Rough figures, taken from calculations and perturbed at random

When Mg substituting for Si as a nearest neighbour of an extra H atom between lattice sites in 4H-SiC (space group P63mc) is calculated with approximate HSE06, the binding energy for all-neutral constituents is 3.75 eV.
When scandium at a hafnium site next to a Li_i interstitial in monoclinic HfO2 (space group P21/c) is calculated with approximate HSE06, the binding energy (positive if they attract) (between neutral defects) is 5.53 eV.
When a vacant O site next to Y substituting for Al in alpha-Al2O3 is calculated with approximate HSE06 (remark: a lower state of Y_Al–v_O(+3) may be missing), the binding energy of the +3 complex is 0.4 eV.
We ran approximate HSE06 on the C_Ga substitutional defect immediately neighbouring the C-on-Ga substitution in wurtzite GaN (space group P63mc) and found that its binding energy (positive if they attract) (C_Ga(+1) + C_Ga(+1) + 4 e⁻ → C_Ga–C_Ga(-2)) is 2.32 eV.
We ran approximate HSE06 on the 1NN complex of P on the C sublattice with B substituting for C in C (space group Fd-3m) and found that its binding energy of the neutral pair is 5.36 eV.
When a single Sn atom replacing Ge paired with an interstitial Li atom at nearest-neighbour distance in Ge-I is calculated with approximate HSE06, the binding energy (positive if they attract) (Sn_Ge(0) + Li_i(+1) → Sn_Ge–Li_i(+1)) is 0.14 eV.
We ran approximate HSE06 on a nearest-neighbor pair of Ga substituting for Hf and substitutional F on the O sublattice in Hf0.5Zr0.5O2 in hafnia's polar orthorhombic form, with Hf and Zr in alternate (001) planes and found that its fixed-charge binding energy (q = 0) is 0.53 eV.